Approximate values from a learned model for real and hypothetical materials (not first-principles results):

Within ML-r²SCAN with HSE06 band edges, Nb₃Os/AlP(001) (remark: this method failed a lab check) is found to have a φBn of 0.52 eV.
MgGe2Se5 (space group Pnma) was studied in ML-r²SCAN+rVV10, where its effective mass (holes) equals 1.33 m0.